Machine-learned estimates follow: all values approximate what the named method would give, and none is a calculation or measurement. Some random noise has been added.

Entry for Pt occupying one N site and Zn on the Si sublattice side by side in Si2N2O (Cmc21): ML-HSE06 neutral complex binding energy = about 3.0 eV.
For the segregation energy per atom (most stable interface position minus a position inside the semiconductor) for a single Al interstitial where CuGa2 meets Ge(110) (remark: an idealized interface), the ML-r2SCAN value is -1.88 eV.
Method: ML-r2SCAN; property: relaxed separation energy per unit area; structure: the Ir(001)/Li2CO3(001) (zabuyelite structure) junction incorporating an amount of Si equivalent to 1/2 ML (remark: not checked against measurements); value: 0.0 J/m2.
Note that the ML-HSE06 defect-pair binding energy for θ-Al2O3 with Mo at a site normally held by Al sitting right next to an extra Ag atom between lattice sites (remark: all defects neutral) is 0.6 eV.
In the ML-r2SCAN description of Sn on the Si sublattice placed at the Mo-on-SiGe(110) interface (remark: an idealized interface), the segregation energy (minimum dopant energy over interface sites minus its energy within the semiconductor) is -0.3 eV.
ML-r2SCAN predicts the segregation energy (negative when the best interface site is more stable than a site inside the semiconductor) for the Ti interstitial at the interface of Lu on Si(001) (remark: an idealized interface) to be about -1.83 eV.
[ML-HSE06] The binding energy (drop in energy from two distant neutral defects to one neutral pair) for a pair of adjacent defects in Cu2O (Pn-3m) comprising Al on the Cu sublattice and a single Fe interstitial is 1.67 eV.
Property: binding energy (energy released when two neutral defects form a neutral pair); system: the first-neighbour pair formed by a single In atom replacing Ge and interstitial Zr in germanium; ML-HSE06 value: 1.4 eV.
The ML-HSE06 result for the neutral-state binding energy of interstitial Cu immediately neighbouring Sb substituting for Se in WSe2 (P63/mmc) is about 1.3 eV.
Evaluating the relaxed separation work for an overlayer of W(110) on baddeleyite-type HfO2(-111) with H at a dose of 1.0e15 cm^-2 at the buried interface (remark: this method failed a lab check: a work of adhesion's change between two substrates) with ML-r2SCAN+rVV10 gives 1.21 J/m².
Question: For the Al_Ge substitutional defect at the interface between Nb and Ge(111) (remark: an idealized interface), what is the segregation energy (energy change on moving the dopant from inside the semiconductor to its most stable interface site) in ML-r2SCAN? Answer: -0.6 eV.
[ML-r2SCAN] The interface segregation energy (lowest-energy interface site minus semiconductor bulk site) for Ge on the Si sublattice at the Si(111) face beneath a layer of Ti3Ga (remark: an idealized interface) is about 0.12 eV.
Note on the Ge_Ga substitutional defect next to an interstitial F atom in GaSb (F-43m): neutral-pair binding energy (positive when the pair is more stable than its separate neutral parts) with ML-HSE06 is 1.3 eV.
Question: For the F interstitial with substitutional Hf as its nearest neighbour in Si, what is the pair binding strength (energy by which the neutral pair lies below its separate neutral constituents) in ML-HSE06? Answer: 1.2 eV.
Question: For the N_i defect attached to a vacancy with three Be on neighbouring lattice sites in silicon (remark: all defects neutral), what is the interstitial-to-cluster binding energy in ML-HSE06? Answer: about 3.7 eV.
With exchange and correlation described by ML-HSE06, the attachment energy (one extra neutral interstitial joining a neutral cluster, positive if bound) for the defect in germanium made by adding Nb at an interstitial site to the Ga2V cluster is about 2.8 eV.
Here the cluster binding energy (isolated neutral vacancy and dopants minus the neutral cluster) for a vacancy whose nearest neighbours include three Bi and one B in germanium is given by ML-HSE06 as about 4.80 eV.
